# Output of a DFT surrogate for possibly hypothetical materials

tetragonal KNa2TiH2F9 (space group P4/mmm, #123) by ML-r2SCAN meta-GGA => r2SCAN Eg w/o SOC 5.0 eV
tetragonal Sr5Si2IF (space group I4/mcm, #140) by ML-r2SCAN meta-GGA => r2SCAN Eg w/o SOC 0.3 eV
tetragonal Cd4AsS2I (space group I-42m, #121) by ML-r2SCAN meta-GGA => r2SCAN Eg w/o SOC 1.1 eV
AgFe2ScTe4 (space group I-42m) by ML-r2SCAN meta-GGA => r2SCAN Eg w/o SOC 0.8 eV
monoclinic Ba2HfSe4 (space group P21/m, #11) by ML-r2SCAN meta-GGA => r2SCAN Eg w/o SOC 2.6 eV
orthorhombic Sr5Al2Se8 (space group Cmce, #64) by ML-r2SCAN meta-GGA => r2SCAN Eg w/o SOC 2.9 eV
orthorhombic TaOF3 (tantalum oxytrifluoride) (space group P212121, #19) by ML-r2SCAN meta-GGA => r2SCAN Eg w/o SOC 4.8 eV
monoclinic Rb2Ag2ThS4 (space group C2/m, #12) by ML-r2SCAN meta-GGA => r2SCAN Eg w/o SOC 1.9 eV
Mg2AtCl3 (space group P-3m1) by ML-r2SCAN meta-GGA => r2SCAN Eg w/o SOC 4.2 eV
orthorhombic BiSi2Se6 (space group Fmm2, #42) by ML-r2SCAN meta-GGA => r2SCAN Eg w/o SOC 1.3 eV
orthorhombic SrCl2 (strontium chloride) (space group Pbca, #61) by ML-r2SCAN meta-GGA => r2SCAN Eg w/o SOC 6.2 eV
cubic Be2Ti3O8 (space group P4332, #212) by ML-r2SCAN meta-GGA => r2SCAN Eg w/o SOC 3.3 eV
LaZn3As3 (space group R-3) by ML-r2SCAN meta-GGA => r2SCAN Eg w/o SOC 0.8 eV
orthorhombic BaTi2F11 (space group Ima2, #46) by ML-r2SCAN meta-GGA => r2SCAN Eg w/o SOC 1.6 eV
triclinic C7H14NNaO9P2 (space group P-1, #2) by ML-r2SCAN meta-GGA => r2SCAN Eg w/o SOC 3.6 eV
monoclinic RbInP2O7 (rubidium indium pyrophosphate) (space group P21/c, #14) by ML-r2SCAN meta-GGA => r2SCAN Eg w/o SOC 4.9 eV